Properties predicted by machine learning for materials that may not exist (not first-principles results)

Ag$_{2}$SnTeS$_{2}$ (#44), nitrogen substitutional on sulfur (N$_\text{S}$); ML-DD-RSH-CAM (remark: further charges may be stable); trap level E$_{t}$ − E$_{v}$ (+1/0) 0.3 eV